## monoclinic Ag1 Hg1 P1 S4 in Pc
ML-r²SCAN results
ε(0): 13

## monoclinic Ba2 P3 Zn2 in P2$_1$/c, at 300 kelvin
ML-r²SCAN results
isotope-pure lattice thermal conductivity (LTC): 1.9 W/m-K

## Al$_{0.5}$Ga$_{0.5}$As$_{0.875}$Sb$_{0.125}$/ZnSe interface on GaAs$_{0.3125}$Sb$_{0.6875}$(110)
ML-HSE06 + SOC results
remark: this method failed a lab check
valence band offset (first layer relative to the second layer): 0.8 eV

## monoclinic Ca1 O4 Si1 Sr1 in P2$_1$/m, (102) facet, from the bulk band edges
ML-r2SCAN+U results
E$_{vac}$ − E$_{VBM}$: 5.0 eV